# Values estimated by a neural network for real and hypothetical materials (not simulated directly)

## Pm-3m YZn(110) on P-62m TaN(11-20)
ML-r2SCAN+rVV10 results
contact potential: -2.26 eV

## CIF3 (iodotrifluoromethane) (P2_1/c)
ML-r2SCAN+rVV10 results
predicted least direct gap slope with log volume: 0.23 eV

## Ge5Au4Bi (P4/mmm)
ML-DFT (r2SCAN) results
longitudinal sound speed: 3.03 km/s

## Ru6V5Mg (Immm)
ML-DFT (r2SCAN) results
wavelength (dip in reflectance): 569 nm

## LaCrO4F (C2/m)
ML-DFT (r2SCAN) results
ionic permittivity: 6.0

## MgSe (magnesium selenide) (P4/nmm)
ML-DFT (r2SCAN) results
transverse sound speed: 2.17 km/s

## Pt2HfO4 (P4_2/mbc)
ML-DFT (r2SCAN) results
mean phonon frequency: 342 cm-1

## Au2As3O10 (P21/m)
ML-DFT (r2SCAN) results
highest plasma frequency: 1.85 eV

## ordered TiMnIrGa0.5In0.5 (C222)
ML-DFT (r2SCAN) results
cohesive energy with spin-orbit coupling: 4.76 eV/atom

## CoNiCuAl (F-43m)
ML-DFT (r2SCAN) results
sunlight absorbed by an opaque piece: 35.5 %

## Pt2IrGa3MgCa2 (P-62m)
ML-DFT (r2SCAN) results
cohesive energy with spin-orbit coupling: 4.18 eV/atom

## WZr2O6 (P-1)
ML-r2SCAN+U and HSE06 results
highest polar longitudinal frequency: 774 cm-1

## CaHfNi7Pt3 (Pm)
ML-DFT (r2SCAN) results
reflectance (650 nm): 61.9 %

## As3NbP4O20 (Pm)
ML-r2SCAN shifted to the HSE06 gap results
refractive index at 589 nm: 1.77

## SnAs2Te2 (R-3m)
ML-r2SCAN+rVV10 results
states at Fermi level: 0.363 per eV per atom

## C16H8F2Se2O2 (P2_1/c)
ML-r2SCAN+rVV10 results
hole density of states mass: 5.9 m_e